crystal  symmetry  system  theory  remark  result
Al2Mo4O9  C2/m  -  ML-r2SCAN+U  -  bulk modulus B_0 197 GPa
Fr3SmSb2  P-3m1  interstitial Fr  ML-hybrid DFT (HSE06)  further charges may be stable; 4f levels left out  (+/0) charge transition level above the VBM 0.86 eV
TiPdPt₂  P4/mmm  -  ML-DFT (r2SCAN)  -  shear modulus G 112 GPa
RuAl(110)/pseudobrookite-structured Ta₃N₅(110)  -  -  ML-r2SCAN+rVV10 with HSE06 band edges  -  φ_Bn 0.49 eV